# ML estimates for materials that may not exist

When Ag2Au9Sb (P4/mmm, no. 123) is calculated with ML-r²SCAN, the plasma energy ħω_p is 5.68 eV.
We ran ML-r²SCAN+D3 on a-S54As27Ge19 (remark: a learned potential made the glass) and found that its formation energy E_f is -0.15 eV/atom.
When the (001) surface of PbS2O4 (C2/m) is calculated with ML-r²SCAN+rVV10, the surface energy per unit area is 0.24 J/m^2.
We ran ML-r²SCAN+rVV10 on BiSe12Ti2Zr9 (Pnma, no. 62) and found that its plasma energy ħω_p is 1.86 eV.
We ran ML-HSE on BiBr6CaRb (P312, no. 149) and found that its static dielectric constant κ is 6.9.
When AsLaPt2Rh2 (P-3m1, no. 164) is calculated with ML-r²SCAN, the plasma energy ħω_p is 3.56 eV.
We ran ML-HSE06 with spin-orbit coupling where it matters, over all directions on Na2PbS2 (P-3, no. 147) (carriers: electrons) and found that its electron effective mass is 0.46 m0.
When a-SiSrOxNy (Si:Sr = 85:15, O:N = 68:32) is calculated with an ML model of a learned potential, the density is 2.89 g/cc.
When Sc2HfO (P63/mmc) is calculated with ML-r²SCAN, the G is 67 GPa.
We ran ML-DD-r²SCANH with spin-orbit coupling on AlCd2O6Ta (P21/c, no. 14) and found that its estimated energy band gap is 5.05 eV.
When the S vacancy in Cd4S5Zn (Cmc21, no. 36) (at the allowed chemical potentials that minimize its formation energy) is calculated with ML-r²SCAN with HSE06 band edges (remark: further charges may be stable), the energy of defect formation with the Fermi level at the gap centre is 1.21 eV.
We ran ML-r²SCAN+rVV10 on Pbcn W2C(101) on Imma PbAg2(011) (remark: this method failed a lab check) and found that its ideal work of separation (W_sep) is 2.70 J/m^2.